These calculated values have been blurred a little, so none is exact.

The approximate r²SCAN+rVV10 with HSE06 band edges data give the hole barrier from the film into the substrate for the tetragonal MgF2(100)/rhombohedral BaGeF6(11-20) heterojunction as 0.11 eV.
For a system consisting of the In0.375Ga0.625As0.4375Sb0.5625/InAs interface, (001) orientation, at the in-plane lattice constant of InAs, the approximate HSE06 + spin-orbit coupling electron barrier from the first layer into the second layer is about -0.53 eV.
Note that the approximate r²SCAN with HSE06 band edges barrier height ΦBp for WSi2 deposited on Si(110), with Ga segregation (remark: this method failed its lab check) is about 0.35 eV.
Going by approximate r²SCAN+rVV10 with HSE06 band edges, the hole barrier from the film into the substrate for the trigonal SrMg2N2(10-11)/trigonal B2O3(01-11) heterojunction should be 4.28 eV.
As for Ti2Pd on diamond(001) (remark: this method failed its lab check), the barrier height ΦBp with approximate r²SCAN with HSE06 band edges comes out at 1.3 eV.
Estimated electron barrier from the first layer into the second layer for the Si1−xGex (x = 0.59375)/Ge interface, (001) orientation, at the in-plane lattice constant of Si0.1875Ge0.8125 (approximate HSE06 + spin-orbit coupling): about 0.25 eV.
In this work, the minimum energy found with respect to the nearest pair for charge +1 and defect–defect distance 4.52 Å for the (Sc_Hf + v_O) complex in monoclinic hafnium oxide at the approximate r2SCAN meta-GGA level is 0.5 eV.
Density functional theory with approximate HSE06 hybrid DFT puts the (+1/0) CTL above the VBM for the (Cd_Ga + Si_Ga) complex in gallium nitride (GaN) at 0.3 eV.
At the approximate r²SCAN+rVV10 with HSE06 band edges level, the hole barrier from the bottom layer into the top layer for a bilayer with SrFI on top of BiTeCl (remark: this method failed a lab check: barrier for holes) is about 0.37 eV.
The approximate HSE06 hybrid DFT functional places the (0/-1) CTL above the VBM for the (B_Al + C_N) complex in aluminum nitride (AlN) at about 1.75 eV.
The entry for the (v_Hf + v_O) complex in m-hafnium oxide (remark: v_Hf–v_O(-4) may not be converged) records the approximate HSE06 hybrid DFT (-3/-4) CTL above the VBM as 5.79 eV.
